ZrNbMo (Imma) was studied in ML-r2SCAN, where its lowest plasma frequency equals 4.21 eV.
orthorhombic AgGeS<sub>2</sub> (Pmn2<sub>1</sub>) was studied in ML-r2SCAN, where its reflectance (450 nm) equals 25.5 %.
tetragonal Fr<sub>2</sub>ZnF<sub>4</sub> (I4/mmm) was studied in ML-r2SCAN, where its density equals 6.88 g/cm³.
tetragonal Tl<sub>4</sub>CaBr<sub>6</sub> (P4/mnc) was studied in ML-r2SCAN+rVV10, where its gap slope with pressure equals -120 meV/GPa.
Ca2MgN3 (P-1) (at 300 K) was studied in ML-r2SCAN, where its lattice thermal diffusivity equals 2.54 mm²/s.
amorphous Mo51W41Al8 was studied in ML-r2SCAN (remark: a learned potential made the glass), where its mean coordination equals 12.9.
Within ML-r2SCAN + spin-orbit coupling, hexagonal RbBaB<sub>3</sub>O<sub>6</sub> (P6<sub>3</sub>22) is found to have a valence spin splitting of 0.11 meV.
Within ML-r2SCAN, trigonal Co<sub>2</sub>AsP<sub>3</sub>Rh<sub>4</sub> (P3m1) is found to have a resistivity times mean free path along best axis of 16.0 ×10⁻¹⁶ Ω m².
monoclinic RaPb<sub>7</sub>Br<sub>28</sub>Cl<sub>2</sub> (C2/c) was studied in ML-r2SCAN+rVV10, where its hole density of states mass equals 6.5 m_e.
CrVNiAl (Pmm2) was studied in ML-r2SCAN, where its permittivity at 633 nm (ε1) equals 7.0.
Within ML-r2SCAN, tetragonal Ti<sub>4</sub>Ir<sub>9</sub>Al<sub>3</sub> (P4/mmm) is found to have a lead of parallel spins over the best other order of -2 meV per magnetic atom.
tetragonal LiBe<sub>2</sub>InS<sub>4</sub> (I-42m) was studied in ML-r2SCAN+rVV10, where its magnetic moment equals 0.000 μB per atom.
Within ML-r2SCAN, triclinic Cs<sub>4</sub>NaLi<sub>3</sub>Cr<sub>4</sub>O<sub>16</sub> (P-1) is found to have a highest longitudinal phonon frequency at gamma of 1008 cm-1.
Within ML-r2SCAN, tetragonal Sr<sub>2</sub>LaBe<sub>13</sub>In<sub>6</sub>Ni (P4mm) is found to have a states at the Fermi level of 0.260 per eV per atom.
cubic Y<sub>5</sub>AgTe<sub>7</sub>S (F-43m) (at 300 kelvin) was studied in ML-r2SCAN+rVV10, where its lattice thermal diffusivity equals 0.90 mm²/s.
monoclinic AlPt<sub>5</sub>Zn<sub>6</sub> (P2/m) was studied in ML-r2SCAN, where its colour CIELAB (L*) equals 79.4.